Approximate values from a learned model for materials that may not exist (not calculations)

ML-r2SCAN+rVV10 predicts that C13H14FIN2 (space group P4/nmm) has an electron band mass of 5.0 m0.
ML-r2SCAN meta-GGA predicts that Ag2HgTiS4 (space group I-4) has an electron band mass of 0.76 m0.
ML-r2SCAN meta-GGA gives Cu2TaBiO6 (space group Fm-3m) an electron band mass of 1.97 m0.
ML-r2SCAN meta-GGA gives Al4HfS8 (space group P2/m) an electron band mass of 0.52 m0.
ML-r2SCAN, without spin-orbit coupling, over all directions gives CaSn(AlO3)2 (space group R-3) an electron band mass of 0.47 m0.
ML-r2SCAN meta-GGA predicts that Rb2Na4U3Te3O21 (space group Ama2) has an electron band mass of 25.1 m0.
ML-r2SCAN+U gives PbMn(SeO3)2 (space group C2/c) an electron band mass of 1.62 m0.
ML-r2SCAN+rVV10 predicts that SrLa2Se4 (space group Cm) has an electron band mass of 0.67 m0.
ML-r2SCAN+rVV10 predicts that C16H28Co2N2O22P4 (space group P-1) has an electron band mass of 8.5 m0.
ML-r2SCAN+U gives CaLa10Mn4Mo8O34 (space group Pna21) an electron band mass of 7.1 m0.
ML-r2SCAN meta-GGA predicts that Be2Zn3F10 (space group C2/m) has an electron band mass of 0.57 m0.
ML-r2SCAN+rVV10 predicts that C16H14FGaO3S (space group P1) has an electron band mass of 6.7 m0.
ML-r2SCAN+rVV10 gives Ge7Se12Cl4 (space group P-4) an electron band mass of 0.64 m0.
ML-r2SCAN+rVV10 predicts that La4Y2In3Ag3O15 (space group P-1) has an electron band mass of 0.55 m0.
ML-r2SCAN+rVV10 predicts that CsKTiSe3 (space group C2/m) has an electron band mass of 4.1 m0.
ML-r2SCAN meta-GGA predicts that Ca2U2TiSnO12 (space group C222) has an electron band mass of 23.1 m0.
ML-r2SCAN+rVV10 gives Pu2UHBr6Cl2 (space group P21/c) an electron band mass of 29 m0.
ML-r2SCAN meta-GGA predicts that YAl2N28 (space group P1) has an electron band mass of 10.0 m0.
ML-r2SCAN meta-GGA predicts that YMnInS3 (space group Cmcm) has an electron band mass of 2.31 m0.
ML-r2SCAN+rVV10 predicts that C12H14NaN7O3 (space group C2/c) has an electron band mass of 7.5 m0.
ML-r2SCAN+rVV10 predicts that LuTiCuBi2O8 (space group Fdd2) has an electron band mass of 3.6 m0.
ML-r2SCAN+rVV10 gives Ba2YO3I (space group P4/nmm) an electron band mass of 0.59 m0.
ML-r2SCAN meta-GGA predicts that KBi(SeO4)2 (space group R-3) has an electron band mass of 0.67 m0.
ML-r2SCAN meta-GGA predicts that La4W3MoO14 (space group C2/m) has an electron band mass of 3.0 m0.